Predictions of a model fitted to DFT:

We ran ML-RPBE on the (013) surface of PuTi5FeRh8 (Immm) and found that its adsorption energy of CO by RPBE is -1.60 eV.

We ran ML-r2SCAN+rVV10 on a (110)-oriented surface of SnZr2O6 (P4_2/mnm) and found that its ionization energy is 7.54 eV.

When a (011)-oriented surface of ZnCu5O8 (F-43m) is calculated with ML-r²SCAN, the ionization energy is 6.16 eV.

When a (100)-oriented surface of BiAgPd (F-43m) is calculated with ML-r2SCAN+rVV10, the surface energy is 0.96 J/m2.

When crystalline Ir3Al on amorphous HfSiO4 with 2 O/nm² between them is calculated with ML-r²SCAN (remark: a learned potential made the glass; this method failed a lab check), the effective work function is 5.23 eV.

When a nitrogen dopant on an oxygen site in Sn3In4O12 (P1) (Δμ at the growth limit of lowest defect ΔH_f) is calculated with ML-r2SCAN with HSE06 band edges (remark: further charges may be stable), the formation energy with Fermi level in mid gap is 2.67 eV.

We ran ML-r2SCAN+rVV10 with HSE06 band edges on MnPt(101) [P4/mmm]/WS2(0001) [P6_3/mmc] (remark: this method failed a lab check) and found that its electron barrier is 0.59 eV.

When Cu2SiSe3 (Cmc2_1) is calculated with ML-GW (G0W0@HSE06), the predicted band gap is 1.61 eV.

When 1L-α-In2Se3 (octahedral In down) supported on IrO2(110) is calculated with ML-r2SCAN+rVV10, the unrelaxed work of separation is 0.96 J/m².

We ran ML-r2SCAN+rVV10 on Co2VYSb2 (Pmn2_1) and found that its shear modulus is 72 GPa.

We ran ML-HSE on Pu3AsP2Se12 (Cmcm) and found that its electronic permittivity is 7.59.

We ran ML-r2SCAN+rVV10 with HSE06 band edges on NbN(100) [Fm-3m]/LiNbO2(0001) [P6_3/mmc] (remark: this method failed a lab check) and found that its electron barrier is 2.12 eV.

When Ir with Li in solid solution (400 K) is calculated with ML-r²SCAN, the free energy of segregation to grain boundaries is -0.41 eV.

We ran ML-r2SCAN, quasi-harmonic to first order on NiO2 (Pnma) and found that its mean linear thermal expansion at 300 K by r2SCAN is 5.8 10⁻⁶/K.

When a WSe2(0001) [P6_3/mmc]/InGaP2(100) [P-4m2] [zincblende (110)] stack is calculated with ML-r2SCAN+rVV10 with HSE06 band edges, the valence offset (film less substrate) is 0.27 eV.

When YCu4S4 (I4/m) is calculated with ML-r2SCAN+rVV10, the shear modulus is 32.0 GPa.

We ran ML-GGA-PBEsol on the (101) surface of Sc2Ni2In (P4/mbm) and found that its work function is 3.73 eV.

When Ga migration by the vacancy mechanism in Zr2AgGa2 (C2/m) (path: the easiest) is calculated with ML-r2SCAN on a learned potential's paths, the migration barrier is 0.89 eV.

When Zn2P2O7 (C2/m) is calculated with ML-r²SCAN, the mean electron effective mass is 0.43 m_e.

We ran ML-r2SCAN with HSE06 band edges on a titanium-on-silicon antisite defect in SiTiO4 (P2/c) (remark: further charges may be stable) and found that its transition level above valence band (0/-1) is 3.71 eV.

We ran ML-r2SCAN, quasi-harmonic to first order on RuZr3Ba24O31Se (P4mm) and found that its mean linear thermal expansion at 300 K by r2SCAN is 12.1 10⁻⁶/K.

When an amorphous SiO2–HfO2 dielectric stack incorporating a layer of Ga–Nb–O with cation fractions of 75% Ga and 25% Nb is calculated with ML-r²SCAN (remark: a learned potential made the glass; this method failed a lab check; the HfO2 is largely crystalline), the threshold shift is 0.091 V.

When a TaIr/AlGaN2(0001) stack is calculated with ML-r2SCAN with HSE06 band edges (remark: this method failed a lab check), the electron barrier is 1.75 eV.

When the Sn(100)–orthorhombic perovskite-type CaZrO3(001) interface is calculated with ML-r2SCAN+rVV10 with HSE06 band edges, the electron barrier is 1.69 eV.

When a (100)-oriented surface of Zr5LaN4 (C2/m) is calculated with ML-r²SCAN, the work function is 2.85 eV.

We ran ML-r2SCAN+rVV10 on the Pt3Sn(111)–Ga-terminated 211 MAX-type Ti2GaC(0001) interface (remark: this method failed a lab check) and found that its work of separation is 3.19 J/m².

When Dy5LiS8 (C2/m) is calculated with ML-r²SCAN, the mean electron effective mass is 0.61 m_e.

We ran ML-r2SCAN+rVV10 on a (111)-oriented surface of Ta2TeO4 (Fddd) (from the bulk band edges) and found that its ionization energy is 5.14 eV.

When a carbon dopant on an antimony site in AlSb (Δμ at the growth limit of lowest defect ΔH_f) is calculated with ML-r2SCAN with HSE06 band edges (remark: further charges may be stable), the formation energy with Fermi level in mid gap is 1.50 eV.

When InBiNa4O6 (C2) is calculated with ML-r²SCAN, the hole mass is 7.9 m_e.

We ran ML-r²SCAN on GaSiO3 (P-31m) and found that its predicted band gap is 4.64 eV.

We ran ML-r2SCAN+rVV10 with HSE06 band edges on Os(0001) on Al-ended LiAlO2(101) (γ-LiAlO2 structure) and found that its electron barrier is 3.43 eV.